Estimates, from a fitted model

Each compound, then its ML-estimated tensile modulus [GPa]
Ti0.01Hf0.99Co2Ge | 214
Gd0.9La0.1 | 52
Ti0.88W0.12C | 485
Hf0.33Nb0.67B2 | 545
Co2B4Pt (Immm) | 308
Hf1.18Ni2Sn1.82 (P42/mnm) | 172
ordered Si0.75Sn0.25Te | 39.6
Ni0.14Fe0.86B | 333
TaAg3MoAu2 | 151
C0.98Ta0.98V0.02 | 512
Fe3Br2 | 40.4